Estimates from a network trained on simulations for possibly hypothetical materials (not calculations):

With ML-r2SCAN meta-GGA, we obtain for SrCaNiS3 in C2 a ΘCW of -115 K.

With ML-r2SCAN meta-GGA, we obtain for tetragonal BaCa3Pt2 in P4mm an electronic density of states at the Fermi level N(EF) of 0.263 per eV per atom.

Calculations on rhombohedral ScHSe2 in R3m with ML-r2SCAN+rVV10 yield a density of states effective mass of holes of 1.05 m₀.

Calculations on orthorhombic Pt2GeSe in Pmmn with ML-r2SCAN meta-GGA yield a lowest of the three principal unscreened plasma energies of 4.14 eV.

Calculations on monoclinic RaV(PO4)2 in C2/m with ML-r2SCAN+U yield a volume of 13.9 A^3/atom.

Calculations on LaCa2Mg2Si2 in R-3m with ML-r2SCAN meta-GGA yield an electronic density of states at the Fermi level N(EF) of 0.407 per eV per atom.

With ML-r2SCAN meta-GGA, we obtain for trigonal Be2Al3PN6 in P31m a cohesive energy Ec of 5.47 eV per atom.

With ML-r2SCAN+U shifted to the HSE06 gap, we obtain for monoclinic Rh2P2O7 in C2/m an optical anisotropy Δn (589 nm) of 0.158.

Calculations on Y2IrCo3 in P-3m1 with ML-r2SCAN meta-GGA yield a single-crystal elastic constant C11 of 192 GPa.

Calculations on GeSbO4 in Cc with ML-r2SCAN meta-GGA yield an estimated minimum direct band gap of 2.77 eV.

With ML-r2SCAN meta-GGA, we obtain for MgIrPtMo in F-43m an imaginary part of the interband dielectric function at 1.25 eV of 32.6.

With ML-r2SCAN meta-GGA, we obtain for LaCo2PN in Cmcm an imaginary part of the interband dielectric function at 0.75 eV of 33.9.